ML-HSE06 on a learned potential's paths gives Va_O migration in MoVHfLiSeO7 (P-1) (ion charge: -2, path: the easiest) a migration barrier of 0.8 eV.
ML-r2SCAN on a learned potential's paths gives Co migration by the vacancy mechanism in Co5In3 (C2/c) (path: the easiest) a migration barrier of 1.2 eV.